Formula	Theory	Remark	E [GPa]
amorphous Si52Te48 oxide	ML-r²SCAN+rVV10	a learned potential made the glass	53